tetragonal AlGaAs2(100) [zincblende (110)]/TiO2(112) [I41/amd] junction by ML-r²SCAN+rVV10 (remark: this method failed a lab check) => ideal work of separation (W_sep) 0.91 J/m²